Machine-learning estimates, not calculations

When wurtzite-derived Mg2PN3(100) covered by orthorhombic Te2SO7(110) is calculated with ML-r²SCAN+rVV10, the separation work is 1.2 J/m².
When cubic silicon(110) covered by cubic SrHg(100) is calculated with ML-r²SCAN+rVV10 (remark: this method failed a lab check: work of separation), the separation work is 2.1 J/m².
We ran ML-r²SCAN+rVV10 on P6/mmm LaZn5(11-21) on P43212 Y2Ge2O7(001) (remark: this method failed a lab check: work of separation) and found that its separation work is 1.3 J/m².
We ran ML-r²SCAN+rVV10 on cubic niobium-tin(100) covered by face-centered cubic nickel(110) and found that its separation work is 4.3 J/m².
When cubic boron arsenide (110) covered by hexagonal yttrium diboride (10-10) is calculated with ML-r²SCAN+rVV10 (remark: this method failed a lab check: work of separation), the separation work is 2.8 J/m².
We ran ML-r²SCAN+rVV10 on orthorhombic antiperovskite Sr3SiO(010) covered by trigonal germanium dioxide (01-11) and found that its separation work is 3 J/m².
When barium(110) on top of molybdenum mononitride (10−10) is calculated with ML-r²SCAN+rVV10 (remark: this method has passed no lab check, and failed one on pairs that react), the ideal work of separation (W_sep) is 1.9 J/m².
When Pm-3m HfIr3(100) on P-31m SrSb2O6(10-12) is calculated with ML-r²SCAN+rVV10 (remark: this method failed a lab check: work of separation), the separation work is 3.1 J/m².